Neural-network predictions for known or invented materials (not simulated directly).

Within ML-r2SCAN with HSE06's shift, amorphous Si66B34 oxynitride with 58% N (remark: a learned potential made the glass; this method failed a lab check) is found to have an estimated Tauc-plot optical bandgap of 4.86 eV.